Task: estimate the ML-r2SCAN+rVV10 result for rhombohedral Sc₂GeBr₂ [R-3m] (at 300 K).
Answer: lattice contribution to the thermal conductivity with 100 nm grains 5 W m-1 K-1

Task: estimate the ML-r2SCAN result for orthorhombic ZrPdSi [Pnma].
Answer: minimum plasma frequency 0.9 eV

Task: estimate the ML-r2SCAN result for V2MoMn3 [P4/mmm].
Answer: free-carrier plasma energy without interband screening 4.6 eV

Task: estimate the ML-r2SCAN result for Co2AuGa4 [C2/m].
Answer: spectral reflectance R(λ) at 633 nm 51 %

Task: estimate the ML-r2SCAN result for orthorhombic Cu₃TaTe₂S₂ [Cmm2] (at 300 K).
Answer: percent of lattice heat conduction due to interband phonon tunneling 1

Q: What does ML-r2SCAN give for SrY2SiSe4 [I222]?
A: The estimated minimum vertical gap between the valence and conduction bands is 0.8 eV.

Task: estimate the ML-r2SCAN result for hexagonal La₂YMg₆ [P6/mmm].
Answer: electrical resistivity times electron mean free path (ρ·λ) for transport along the best axis 10 ×10⁻¹⁶ Ω m²

Task: estimate the ML-r2SCAN result for hexagonal Zn₆RhBi₂ [P-62m].
Answer: magnetic moment 0.00 μB/atom

Q: What does ML-r2SCAN+rVV10 with HSE06 band edges give for a 1T-PtTe₂(0001) contact on cubic lead sulfide (100) (remark: this method failed a lab check)?
A: The E_F − E_v at the interface is 0.1 eV.

Task: estimate the ML-r2SCAN+rVV10 with HSE06 band edges result for a fcc nickel(110) contact on cubic lithium telluride (111) (remark: this method failed a lab check).
Answer: E_F − E_v at the interface 2.0 eV

Task: estimate the ML-r2SCAN result for rhombohedral Cs₂NaYBr₆ [R-3m] (at 300 K).
Answer: median speed of heat-carrying phonons 1.3 km s⁻¹

Q: What does ML-r2SCAN give for NaAuF4 [P-1] (at 300 K)?
A: The phonon thermal conductivity parallel to c is 1.3 W m-1 K-1.